Properties predicted by machine learning for materials that may not exist (not calculations):

At the ML-r2SCAN meta-GGA level, SrCa5Lu5Mg24 (Pm) shows a formation enthalpy of -0.05 eV per atom.
At the ML-r2SCAN meta-GGA level, SrNi2Au4 (I4/mmm) shows an estimated E_g of 0.00 eV.